These calculated values have been blurred a little, so none is exact

| compound | system | method | remark | stabilization energy of the pair in N_O(-1) + v_O(+1) → N_O–v_O(0) [eV] |
|---|---|---|---|---|
| ferroelectric orthorhombic HfO2 | N on O's site next to a vacancy of O | approximate HSE06 | a level of N_O–v_O may be missing | 0.12 |